Surrogate-model predictions

compound; method; remark; work of interfacial separation [J m-2]
AlB2-type YbSi2(10-11) on body-centered cubic W(111); ML-predicted r2SCAN+rVV10; -; 3.78
orthorhombic CaTi2O4(001) on rhombohedral Al4C3(0001); ML-predicted r2SCAN+rVV10; this method failed a lab check: work of separation; 1.62
P-3m1 Sc2C(01-11) on Pmmn Cu3Al(021); ML-predicted r2SCAN+rVV10; -; 2.49
tetragonal Ni2B(101) on orthorhombic NiSi(111); ML-predicted r2SCAN+rVV10; -; 4